These calculated values have been blurred a little, so none is exact

theta-Al2O3 (C2/m, #12), Mg-F pair (Mg_Al–F_O) by approximate HSE06 -> pair binding energy ((F_O–Mg_Al)⁻² from F_O⁻¹ + Mg_Al⁻¹, energy released on pairing) 0.76 eV
monoclinic HfO2, vacancy-Nb pair (V_O–Nb_Hf) by approximate HSE06 -> (−3/−2) thermodynamic transition level below the conduction band edge 0.35 eV
4H-SiC, Ti-S pair (Ti_Si–S_C) by approximate HSE06 -> pair binding energy (Fermi energy at the valence band edge, energy released on pairing) 0.61 eV